Surrogate-model predictions

NiAl(110) on MoO3(100) (molybdite structure) was studied in estimated r2SCAN+rVV10 (remark: this method failed a lab check: a work of adhesion's change between two substrates), where its ideal work of separation equals 1.33 J/m².

tetragonal FeF2 (110) grown on wurtz-stannite Cu2HgSiS4 (110) was studied in estimated r2SCAN+rVV10, where its ideal work of separation equals 0.55 J/m².

Within estimated r2SCAN+rVV10, hexagonal Nb2GaC (0001) grown on NiAs-type RhTe (10-10) is found to have an ideal work of separation of 3.42 J/m².

hexagonal Nb2AlC (0001) grown on cubic InSb (110) was studied in estimated r2SCAN+rVV10 (remark: this method failed a lab check: work of separation), where its ideal work of separation equals 2.53 J/m².